In0.1875Ga0.8125As0.5625P0.4375/Zn0.875Cd0.125S0.625Te0.375 heterojunction, coherently strained to (110)-oriented GaAs / ML-HSE06 with spin–orbit coupling (remark: this method failed a lab check) / Ev(In0.1875Ga0.8125As0.5625P0.4375) - Ev(Zn0.875Cd0.125S0.625Te0.375): 0.34 eV
Ba2ZrO4 (Pbam), O migration by the vacancy mechanism, charge: -2, path: the easiest / ML-HSE06 on a learned potential's paths / migration energy ΔEm: 0.40 eV
N6Sc3YZr2 (Cmcm) / ML-r2SCAN / plasma frequency: 4.64 eV
CdS0.375Se0.625/In0.1875Al0.3125Ga0.5As0.375Sb0.625 on Zn0.3125Mg0.6875Te(110) / ML-HSE06 with spin–orbit coupling (remark: this method failed a lab check) / Ev(CdS0.375Se0.625) - Ev(In0.1875Al0.3125Ga0.5As0.375Sb0.625): -1.29 eV
La3PtRh8 (R-3m) / ML-r2SCAN / shear modulus: 51 GPa
CuZn (110)/diamond-structured C (111) / ML-r2SCAN+rVV10 with HSE06 band edges / n-type SBH: 3.86 eV
Rb2ZnCl4 (Pnma) / ML-r2SCAN+rVV10 / formation energy: -1.98 eV per atom
Al0.3125Ga0.6875As0.3125Sb0.6875/GaSb on GaSb(001) / ML-HSE06 with spin–orbit coupling (remark: this method failed a lab check) / Ev(Al0.3125Ga0.6875As0.3125Sb0.6875) - Ev(GaSb): -0.19 eV
Pd(111) on MgGa2O4(001) (spinel structure) / ML-r2SCAN+rVV10 with HSE06 band edges / n-type SBH: 2.13 eV
La4Y3ScIn8 (I4mm) / ML-r2SCAN / shear modulus: 24.1 GPa
Ti2Au5As2 (C2/m) / ML-r2SCAN+rVV10 / predicted bandgap: 0.00 eV
HfNi2Ga on InAlP2(001) / ML-r2SCAN with HSE06 band edges (remark: this method failed a lab check) / n-type SBH: 0.99 eV
Ag3Ga3Se2Te4 (C2) / ML-r2SCAN+rVV10 / lattice contribution to the thermal conductivity at 300 K (directional average, single isotope per element, r2SCAN + BTE): 0.77 W/m-K
ZrNb6Sn6 (P6/mmm) / ML-r2SCAN / bulk elastic modulus: 134 GPa
Al6CdS5Sb6Zn4 (P4/mnc), for T = 300 K / ML-r2SCAN / kL (no isotope scattering): 3.6 W/m-K
MgTe2Zn (I-42d) / ML-HSE06 / ε∞: 6.04